Estimates for ideal, clean interfaces

Q: What does ML-estimated r2SCAN+rVV10 give for Pm-3m ThRh3(111) on P-62m Pd2Ge(11-21)?
A: The work of separation (WoS) is 3.39 J m⁻².

Task: estimate the ML-estimated r2SCAN+rVV10 result for AcH2(111) [Fm-3m] on top of NbTe2(20-1) [C2/m].
Answer: work of separation (WoS) 1.2 J m⁻²